Surrogate-model predictions for known or invented materials (not calculations).

## tetragonal MoO2(001) on an orthorhombic LaYO3(110) substrate
ML-r2SCAN+rVV10 with HSE06 band edges results
remark: this method failed a lab check
Ec − EF at the interface: 3.21 eV